Estimated by a model fitted to DFT

ML-estimated HSE06 predicts that the gold-arsenic pair (AuC–AsSi) in 4H-silicon carbide (P6_3mc) (remark: shallow levels aren't counted) has a (1+/2+) charge transition level above the VBM of 0.32 eV.